Compound & Functional & Remark & Result \\
\hline
BaSi$_{2}$O$_{5}$ (100) (Pnma)/Cs$_{2}$O (0001) (R$\bar{3}$m) stack & ML-r2SCAN+rVV10 with HSE06 band edges & - & E$_{v}$(BaSi$_{2}$O$_{5}$) - E$_{v}$(Cs$_{2}$O) -3.54 eV \\
PaOBr$_{3}$ (001) (C2/m)/ZrO$_{2}$ (001) (P4$_{2}$/nmc) stack & ML-r2SCAN+rVV10 with HSE06 band edges & - & E$_{v}$(PaOBr$_{3}$) - E$_{v}$(ZrO$_{2}$) 1.08 eV \\
KNdS$_{2}$ (10$\bar{1}$4) (R$\bar{3}$m)/Cu$_{2}$ZnGeTe$_{4}$ (100) (I$\bar{4}$) stack, coincidence cell 2 & ML-r2SCAN+rVV10 with HSE06 band edges & 4f levels left out & E$_{v}$(KNdS$_{2}$) - E$_{v}$(Cu$_{2}$ZnGeTe$_{4}$) -1.16 eV \\
NaCl (100) (Fm$\bar{3}$m)/GdScO$_{3}$ (001) (Pnma) stack & ML-r2SCAN+rVV10 with HSE06 band edges & 4f levels left out & E$_{v}$(NaCl) - E$_{v}$(GdScO$_{3}$) -1.86 eV \\
RbLaO$_{2}$ (10$\bar{1}$4) (R$\bar{3}$m)/Cu$_{2}$ZnSnS$_{4}$ (100) (I$\bar{4}$) stack & ML-r2SCAN+rVV10 with HSE06 band edges & - & E$_{v}$(RbLaO$_{2}$) - E$_{v}$(Cu$_{2}$ZnSnS$_{4}$) 0.03 eV \\
Pnma GaO2H(100) on P3121 Se(10-10) & ML-r2SCAN+rVV10 with HSE06 band edges & - & E$_{v}$(GaO$_{2}$H) - E$_{v}$(Se) -3.13 eV \\
cubic mercuric fluoride (111)/orthorhombic Ag2BaSnSe4 (001) & ML-r2SCAN+rVV10 with HSE06 band edges & - & E$_{v}$(HgF$_{2}$) - E$_{v}$(Ag$_{2}$BaSnSe$_{4}$) -2.81 eV \\
I-42d CdSnAs2(110) on Fm-3m MgS(100) & ML-r2SCAN+rVV10 with HSE06 band edges & - & E$_{v}$(CdSnAs$_{2}$) - E$_{v}$(MgS) 1.24 eV \\
NaInS$_{2}$ (10$\bar{1}$4) (R$\bar{3}$m)/Cu$_{3}$NbSe$_{4}$ (100) (P$\bar{4}$3m) stack & ML-r2SCAN+rVV10 with HSE06 band edges & - & E$_{v}$(NaInS$_{2}$) - E$_{v}$(Cu$_{3}$NbSe$_{4}$) -0.71 eV \\
P42/n Ag4SiO4(101) on P63mc PbI2(0001) [4H polytype] & ML-r2SCAN+rVV10 with HSE06 band edges & - & E$_{v}$(Ag$_{4}$SiO$_{4}$) - E$_{v}$(PbI$_{2}$) 1.11 eV \\
KNiF$_{3}$ (100) (Pm$\bar{3}$m)/SnO$_{2}$ (100) (P4$_{2}$/mnm) stack & ML-r2SCAN+rVV10 with HSE06 band edges & - & E$_{v}$(KNiF$_{3}$) - E$_{v}$(SnO$_{2}$) 0.03 eV \\
K$_{2}$HgO$_{2}$ (110) (I4/mmm)/AlInAs$_{2}$ (100) (P$\bar{4}$m2) [zincblende (110)] stack, coincidence cell 2 & ML-r2SCAN+rVV10 with HSE06 band edges & - & E$_{v}$(K$_{2}$HgO$_{2}$) - E$_{v}$(AlInAs$_{2}$) -2.23 eV \\
SrTa$_{2}$O$_{6}$ (100) (Pnma)/ZnTe (110) (F$\bar{4}$3m) stack & ML-r2SCAN+rVV10 with HSE06 band edges & - & E$_{v}$(SrTa$_{2}$O$_{6}$) - E$_{v}$(ZnTe) -4.01 eV \\
P4/nmm NdSF(001) on I-42d MgSiAs2(101) & ML-r2SCAN+rVV10 with HSE06 band edges & 4f levels left out & E$_{v}$(NdSF) - E$_{v}$(MgSiAs$_{2}$) -1.81 eV \\
Fddd BaAu2P4(001) on F-43m InAs(110) & ML-r2SCAN+rVV10 with HSE06 band edges & - & E$_{v}$(BaAu$_{2}$P$_{4}$) - E$_{v}$(InAs) 0.10 eV \\
AlInP$_{2}$ (112) (P$\bar{4}$m2) [zincblende (110)]/InSe (0001) (R3m) stack & ML-r2SCAN+rVV10 with HSE06 band edges & - & E$_{v}$(AlInP$_{2}$) - E$_{v}$(InSe) -0.09 eV \\
Cr$_{2}$O$_{3}$ (0001) (R$\bar{3}$c)/LiF (100) (Fm$\bar{3}$m) stack & ML-r2SCAN+rVV10 with HSE06 band edges & - & E$_{v}$(Cr$_{2}$O$_{3}$) - E$_{v}$(LiF) 3.84 eV \\
Imma BaPbO3(121) on I-42d CuBSe2(101) & ML-r2SCAN+rVV10 with HSE06 band edges & - & E$_{v}$(BaPbO$_{3}$) - E$_{v}$(CuBSe$_{2}$) -0.95 eV \\
CaTe (100) (Fm$\bar{3}$m)/CaPtO$_{3}$ (011) (Cmcm) stack & ML-r2SCAN+rVV10 with HSE06 band edges & - & E$_{v}$(CaTe) - E$_{v}$(CaPtO$_{3}$) 1.24 eV \\
Sr$_{2}$Nb$_{2}$O$_{7}$ (010) (Cmc2$_{1}$)/K$_{2}$PdCl$_{4}$ (111) (P4/mmm) stack & ML-r2SCAN+rVV10 with HSE06 band edges & - & E$_{v}$(Sr$_{2}$Nb$_{2}$O$_{7}$) - E$_{v}$(K$_{2}$PdCl$_{4}$) -0.28 eV \\
BaTi$_{2}$O$_{5}$ (10$\bar{1}$) (C2)/KNdS$_{2}$ (10$\bar{1}$1) (R$\bar{3}$m) stack, coincidence cell 3 & ML-r2SCAN+rVV10 with HSE06 band edges & 4f levels left out & E$_{v}$(BaTi$_{2}$O$_{5}$) - E$_{v}$(KNdS$_{2}$) -1.27 eV \\
BaTiO$_{3}$ (11$\bar{2}$0) (R3m)/CaO (100) (Fm$\bar{3}$m) stack & ML-r2SCAN+rVV10 with HSE06 band edges & - & E$_{v}$(BaTiO$_{3}$) - E$_{v}$(CaO) -1.25 eV \\
Sb$_{2}$Te$_{3}$ (0001) (R$\bar{3}$m)/SiS$_{2}$ (010) (Ibam) stack & ML-r2SCAN+rVV10 with HSE06 band edges & - & E$_{v}$(Sb$_{2}$Te$_{3}$) - E$_{v}$(SiS$_{2}$) 2.23 eV \\
BaSiO$_{3}$ (001) (P2$_{1}$2$_{1}$2$_{1}$)/SnNb$_{2}$O$_{6}$ (001) (C2/c) stack & ML-r2SCAN+rVV10 with HSE06 band edges & - & E$_{v}$(BaSiO$_{3}$) - E$_{v}$(SnNb$_{2}$O$_{6}$) -1.81 eV \\
Ba$_{2}$TiO$_{4}$ (10$\bar{1}$) (P2$_{1}$/c)/AgInO$_{2}$ (01$\bar{1}$2) (R$\bar{3}$m) stack, coincidence cell 2 & ML-r2SCAN+rVV10 with HSE06 band edges & - & E$_{v}$(Ba$_{2}$TiO$_{4}$) - E$_{v}$(AgInO$_{2}$) -1.05 eV \\
CsF (110) (Fm$\bar{3}$m)/PtAs$_{2}$ (110) (Pa$\bar{3}$) stack, coincidence cell 2 & ML-r2SCAN+rVV10 with HSE06 band edges & - & E$_{v}$(CsF) - E$_{v}$(PtAs$_{2}$) -3.11 eV \\
I41/a BaWO4(112) on Fm-3m BaS(100), fit 2 & ML-r2SCAN+rVV10 with HSE06 band edges & - & E$_{v}$(BaWO$_{4}$) - E$_{v}$(BaS) -2.67 eV \\
HfS$_{2}$ (0001) (P$\bar{3}$m1)/BaSnO$_{3}$ (100) (Pm$\bar{3}$m) stack, coincidence cell 2 & ML-r2SCAN+rVV10 with HSE06 band edges & - & E$_{v}$(HfS$_{2}$) - E$_{v}$(BaSnO$_{3}$) -0.26 eV \\
Bi$_{2}$Te$_{3}$ (0001) (R$\bar{3}$m)/Cu$_{2}$O (110) (Pn$\bar{3}$m) stack & ML-r2SCAN+rVV10 with HSE06 band edges & - & E$_{v}$(Bi$_{2}$Te$_{3}$) - E$_{v}$(Cu$_{2}$O) -0.25 eV \\
Y$_{2}$Si$_{2}$O$_{7}$ (010) (C2/m)/LiC (112) (Immm) stack & ML-r2SCAN+rVV10 with HSE06 band edges & - & E$_{v}$(Y$_{2}$Si$_{2}$O$_{7}$) - E$_{v}$(LiC) -0.60 eV \\
Ag$_{3}$AsSe$_{3}$ (11$\bar{2}$0) (R3c)/CsO (011) (Immm) stack & ML-r2SCAN+rVV10 with HSE06 band edges & - & E$_{v}$(Ag$_{3}$AsSe$_{3}$) - E$_{v}$(CsO) -0.17 eV \\
Nd$_{2}$S$_{3}$ (101) (Pnma)/MoO$_{3}$ (100) (Pnma) stack & ML-r2SCAN+rVV10 with HSE06 band edges & 4f levels left out & E$_{v}$(Nd$_{2}$S$_{3}$) - E$_{v}$(MoO$_{3}$) 2.73 eV \\